BaSn2IrPt (space group C2/m), Ba–Sn antisite pair, charge: 0 | ML-DFT (r2SCAN) | site-exchange energy for two neighboring atoms: 2.4 eV
La2Ge3Al (space group R-3m) | ML-DFT (r2SCAN) | predicted energy gap: 0.0 eV
La2GaRh4P3 (space group Cmmm) | ML-DFT (r2SCAN) | Drude plasma frequency: 3.3 eV
MgSnPbCl6 (space group P42/mnm) | ML-r2SCAN+U, with HSE06's ε∞ | low-frequency dielectric constant: 21